In place of calculations or measurements, all entries below give a machine-learned model's estimate of what the named method would yield. Some random noise has been added.

Property: dopant segregation energy; system: an extra Pd atom between lattice sites at the junction of amorphous Al2Hf2O7 and Si(001) (remark: an idealized interface; a learned potential made the glass); estimated r2SCAN value: -0.2 eV.
The estimated r2SCAN prediction for the segregation energy per atom (most stable interface position minus a position inside the semiconductor) of interstitial Mn at an interface site in the Yb (fcc)/SiGe(001) stack (remark: an idealized interface) is -2.54 eV.
The estimated r2SCAN prediction for the segregation energy (energy change on moving the dopant from inside the semiconductor to its most stable interface site) of the Cr_i defect at the plane of contact between CaSi (CrB type) and Si(110) (remark: an idealized interface) is -1.06 eV.
Note on YB12 on Si(110) with an extra Ta atom between lattice sites at the interface (remark: an idealized interface): dopant segregation energy (positive if the dopant prefers the semiconductor interior to every interface site) with estimated r2SCAN is about -2.0 eV.
If estimated r2SCAN is used for the Pd interstitial at the plane of contact between Mg2La and Si(111) (remark: an idealized interface), the resulting interfacial segregation energy is about -1.8 eV.
The solute segregation energy (energy with the dopant at its preferred interface site less that with it in the semiconductor) that estimated r2SCAN assigns to a single N interstitial at the interface of Ge(110) with an overlayer of Nb3Ge (remark: an idealized interface) is about -3.1 eV.
The estimated r2SCAN value of the segregation energy (dopant energy at the best interface site minus that inside the semiconductor) for substitutional Ge at the Si(001) face beneath a layer of amorphous La2O3 (remark: an idealized interface; a learned potential made the glass) is -0.1 eV.
The short answer is that the estimated r2SCAN segregation energy (energy change on moving the dopant from inside the semiconductor to its most stable interface site) for one Ti atom in an interstitial position in the interfacial region of PtAl2/Si(110) (remark: an idealized interface) is -2.7 eV.
For a system consisting of Te on a host lattice site at an interface site in the LaSi (FeB type)/SiGe(001) stack (remark: an idealized interface), the estimated r2SCAN segregation energy per atom (most stable interface position minus a position inside the semiconductor) is about -2.3 eV.
